Values estimated by a neural network for real and hypothetical materials.

Within ML-r2SCAN+SOC, KCaCdBr5 [C2/c] is found to have a spin splitting ΔEVB of 0.00 meV.
PtNbTe₅ [#63] was studied in ML-r2SCAN+rVV10, where its elastic modulus c44 equals 8.6 GPa.
NbOBr2 [C2] was studied in ML-r2SCAN+rVV10, where its Debye temp. (from avg. phonon frequency) equals 418 K.
Cr(110) on LiF(110) (rock salt structure) was studied in ML-r2SCAN+rVV10 (remark: this method failed a lab check), where its wetting angle equals 140 deg.